Predictions of a model fitted to DFT for real and hypothetical materials.

Within ML-DFT-r2SCAN, IrTa₁₁N₁₂ in R32 is found to have a B0 of 358 GPa.